Estimates, from a fitted model

# ML-estimated relative permittivity; ML-estimated tensile modulus [GPa]
Pd2Ni3Zn3Nb2O15 = 15.4, 173
ZnP2H4O4 = 5.1, 33.1
monoclinic ErBa4B3O10 (#8) = 11.6, 87
Ba0.5Sr1.5La0.036NbInO6.054 = 27.6, 187
ReNO4F4 = 4.82, 23.4
SrNaPO4 = 10.1, 94
SnCaGeS5 = 17.0, 48.1
Nd2Be3Si6O18 = 7.5, 170
Rb4Na2Ti6O15 = 12.2, 89
Pr2MnCoO6 = 18.1, 169
Cs2Rb2TiO4 = 9.1, 29.3
zinc nitride (ZnN) = 14.9, 169
sodium indium copper selenide (NaIn3Cu3Se8) = 13.6, 45.0
K5SbO5 = 8.2, 42.3
FePb6NO10 = 29.1, 47.5
WMgYLiO6 = 17.5, 177